This document contains no calculations or measurements, only machine-learned estimates of what each named method would give. Some random noise has been added.

The ML-predicted r2SCAN+rVV10 result for the relaxed separation energy per unit area of an interface holding Zr impurities at 7.4e14 cm⁻² between Cd (0001) and baddeleyite-type ZrO2 (111) (remark: this method failed a lab check: a work of adhesion's change between two substrates) is 2.3 J m-2.
The relaxed separation energy per unit area that ML-predicted r2SCAN meta-GGA assigns to NiAl (110) on Ta2C (01-11) with 10.8 atoms of B per square nanometre between them (remark: not checked against measurements) is 3.1 J m-2.
For the Ag (111)/LaAlO3 (10-14) junction incorporating N at a coverage of 0.18 ML (remark: this method failed a lab check: a work of adhesion's change between two substrates), the relaxed film-substrate work of separation at the ML-predicted r2SCAN+rVV10 level of theory is 1.2 J m-2.
Method: ML-predicted r2SCAN meta-GGA; property: relaxed adhesion energy (work per area to split the interface, minimized over which surface keeps the impurity); structure: the interface between Cu (111) and β-gallia-type Ga2O3 (010) containing S at 3/4 monolayer coverage (remark: not checked against measurements); value: about 0.2 J m-2.
The work of separation (relaxed, with the impurity staying on whichever surface gives the lower energy) that ML-predicted r2SCAN+rVV10 assigns to a film of Ti (0001) on ScN (001) with H at a dose of 1.3e15 cm^-2 at the interface (remark: this method failed its lab check) is 2.12 J m-2.
The value we adopt for the ML-predicted r2SCAN meta-GGA work of separation (relaxed separated slabs minus the joined interface, per unit area, with the impurity on its preferred side) of Si-terminated La2SiO5 (010) coated with Nb (110), with 3.2 atoms of Cl per square nanometre at the boundary (remark: not checked against measurements) is 0.3 J m-2.
ML-predicted r2SCAN+rVV10 relaxed separation work for a layer of Au (001) on a substrate of NaCl (001) with P at a coverage of 0.67 ML sandwiched between them (remark: this method failed a lab check: a work of adhesion's change between two substrates): 0.31 J m-2.
